Estimates, from a fitted model

# ML-estimated band gap [eV]; ML-estimated Debye temperature [K]; ML-estimated thermal conductivity [W/(m K)]
Cd4GeS6Co0.0045Mn0.0005 2.50 226 1.64
C0.96N0.04 2.09 1011 108
Cd4LiAl5S12 3.57 292 1.91
MgTi$_{0.94}$Zr$_{0.06}$O$_{3}$ 3.99 686 4.83
Ag$_{2}$SnTe$_{3}$ 0.23 144 0.57
Ge$_{0.3}$S$_{2}$Sn$_{0.7}$ 2.71 212 2.49
CrO$_{6}$Sc$_{3}$ 3.53 668 6.4
AgS$_{2}$Sc 2.07 264 1.37
Cu$_{0.78}$In$_{0.25}$Ga$_{0.75}$Se$_{2}$ 1.45 241 2.60
In$_{6}$O$_{13}$Sr$_{2}$Zn$_{2}$ 3.24 387 2.83
Zn3MgSe4 2.97 268 5.0
Cs6K5Y3RuBr24 2.23 128 0.493
BaO$_{2}$SeSn 1.77 302 3.27
Cu2O0.84I0.16 2.18 184 2.22
GaMg$_{2}$Te$_{5}$Y 1.20 202 1.03
Ba$_{3}$Er$_{2}$P$_{3.96}$Ta$_{0.04}$S$_{16}$ 3.18 242 0.94
Ba$_{2}$GaO$_{4}$ 3.94 317 2.17
Sc$_{0.18}$Yb$_{1.82}$Si$_{2}$O$_{7}$ 4.14 498 4.24
Sn0.5Pd0.5H16F4O8 3.84 346 1.48
CuC$_{0.99}$S$_{0.99}$N$_{0.92}$I$_{0.08}$ [R3m] 3.80 251 2.19
In2NdP3O12 4.55 454 3.11
Gd0.75Dy0.25CuO2 [Pnma] 3.54 307 3.27
Ca$_{2}$Sn$_{0.2}$Ge$_{0.8}$S$_{4}$ 2.73 302 1.77
Y1.26Bi0.74Se3 0.70 217 0.87